Output of a DFT surrogate for possibly hypothetical materials:

Within ML-HSE06, Na$_{2}$BaO$_{2}$ (0001) (space group No. 164) (from the bulk band edges) is found to have an IP of 3.41 eV.
the junction between YScO$_{3}$ and Ba$_{0.5}$Sr$_{0.5}$Sn$_{0.25}$Ti$_{0.75}$O$_{3}$, strained to PbTiO$_{3}$ (001) was studied in an ML model of a dielectric-dependent hybrid + spin-orbit coupling (remark: this method failed a lab check), where its CBO (Ba$_{0.5}$Sr$_{0.5}$Sn$_{0.25}$Ti$_{0.75}$O$_{3}$ − YScO$_{3}$) equals -3.12 eV.
Within ML-r2SCAN, Rb12GaSn4NbS18 (space group Cm) is found to have an optical dielectric constant calculated with r2SCAN of 3.62.
t-HfO$_{2}$ (101) with a hexagonal HfB$_{2}$ (10-11) overlayer was studied in ML-r2SCAN+rVV10 with HSE06 band edges (remark: this method failed a lab check), where its n-type Schottky barrier height equals 2.17 eV.
Within ML-r2SCAN, Cd3Sn2O7 (space group Cmc21) (remark: without LO-TO splitting) is found to have a maximum zone-center phonon frequency (no LO-TO splitting) of 690 1/cm.
the junction between MgS$_{0.125}$Se$_{0.8125}$Te$_{0.0625}$ and AlAs, strained to InP (001) was studied in ML-HSE06 + spin-orbit coupling (remark: this method failed a lab check), where its CBO (AlAs − MgS$_{0.125}$Se$_{0.8125}$Te$_{0.0625}$) equals -0.21 eV.
Within ML-HSE06, Cs$_{2}$CeU$_{2}$S$_{6}$ (space group No. 12) is found to have a predicted energy band gap of 0.25 eV.
tellurium in copper at 750 K was studied in ML-r2SCAN, where its Gibbs free energy of grain boundary segregation equals -0.92 eV.
Within ML-r2SCAN, the (010) surface of Cu2NiS3 (space group Imm2) is found to have a WF of 5.86 eV.
Within ML-HSE06 + spin-orbit coupling, the junction between MgSe$_{0.75}$Te$_{0.25}$ and In$_{0.625}$Ga$_{0.375}$As$_{0.4375}$Sb$_{0.5625}$, strained to InAs (001) (remark: this method failed a lab check) is found to have a VBO (MgSe$_{0.75}$Te$_{0.25}$ − In$_{0.625}$Ga$_{0.375}$As$_{0.4375}$Sb$_{0.5625}$) of -1.70 eV.
Within ML-r2SCAN+rVV10, glassy Te-Se-As (21 at.% Se and 7 at.% As, balance Te) (remark: a learned potential made the glass) is found to have an elastic modulus of 18.0 GPa.
the junction between Mg$_{0.0625}$Cd$_{0.125}$Zn$_{0.8125}$O and Al$_{0.3125}$Ga$_{0.6875}$N, strained to AlN (10−10) was studied in ML-HSE06 + spin-orbit coupling (remark: this method failed a lab check), where its CBO (Al$_{0.3125}$Ga$_{0.6875}$N − Mg$_{0.0625}$Cd$_{0.125}$Zn$_{0.8125}$O) equals 0.99 eV.
V$_{6}$Ga$_{2}$W$_{4}$C$_{3}$ (space group No. 147) was studied in ML-r2SCAN, where its E$_{form}$ equals -0.35 eV/atom.
Within an ML model of a dielectric-dependent hybrid + spin-orbit coupling, the junction between β-Al$_{1.5}$In$_{0.5}$O$_{3}$ and β-Al$_{0.75}$In$_{0.25}$GaO$_{3}$, strained to β-Al$_{0.75}$Ga$_{1.25}$O$_{3}$ (001) (remark: this method failed a lab check) is found to have a CBO (β-Al$_{0.75}$In$_{0.25}$GaO$_{3}$ − β-Al$_{1.5}$In$_{0.5}$O$_{3}$) of -0.34 eV.
Sr$_{3}$LaRhO$_{6}$ (space group No. 167) (300 K) was studied in ML-r2SCAN, where its isotopically pure lattice thermal conductivity equals 3.9 W m⁻¹ K⁻¹.
glassy Te-As-Se-Hf (22 at.% As, 17 at.% Se and 4 at.% Hf, balance Te) was studied in ML-r2SCAN+rVV10 (remark: a learned potential made the glass), where its energy of formation from the elements equals 0.01 eV/atom.
the junction between Ba$_{0.5}$Sr$_{0.5}$Zr$_{0.75}$Hf$_{0.25}$O$_{3}$ and BiScO$_{3}$, strained to Ba$_{0.5}$Sr$_{0.5}$Zr$_{0.75}$Hf$_{0.25}$O$_{3}$ (001) was studied in an ML model of a dielectric-dependent hybrid + spin-orbit coupling (remark: this method failed a lab check), where its CBO (BiScO$_{3}$ − Ba$_{0.5}$Sr$_{0.5}$Zr$_{0.75}$Hf$_{0.25}$O$_{3}$) equals -1.12 eV.
Sr$_{4}$AgIr$_{2}$Au$_{5}$ (space group No. 8) was studied in ML-PBEsol, where its compression modulus equals 78 GPa.
Within ML-r2SCAN, an amorphous SiO$_{2}$/HfO$_{2}$ gate stack with 75% Ga–25% Cs oxide dipole layer (remark: a learned potential made the glass; this method failed a lab check; the HfO2 is largely crystalline) is found to have a change in threshold voltage of -0.537 V.
Tl$_{4}$Se$_{3}$S (space group No. 186) was studied in ML-r2SCAN+rVV10 (remark: without LO-TO splitting), where its maximum zone-center phonon frequency (no LO-TO splitting) equals 257 1/cm.
Within ML-r2SCAN, largely disordered W3Ba on amorphous HfO2 (remark: a learned potential made the glass) is found to have an unrelaxed interfacial separation energy per unit area of 2.84 J m⁻².
Mn vacancy in Cu2MnSnSe4 (space group I-42m) (in the growth that favours it most) was studied in ML-r2SCAN with HSE06 band edges (remark: further charges may be stable), where its defect formation energy at mid-gap equals 0.94 eV.
glassy aluminum lanthanum silicon oxide (Al$_{0.42}$La$_{0.4}$Si$_{0.18}$O$_{1.59}$) was studied in ML-r2SCAN+rVV10 (remark: a learned potential made the glass), where its volumetric mass density equals 4.51 g/cc.
Within ML-r2SCAN, CsLuP$_{2}$O$_{7}$ (space group No. 14) (remark: without LO-TO splitting) is found to have a maximum zone-center phonon frequency (no LO-TO splitting) of 1238 1/cm.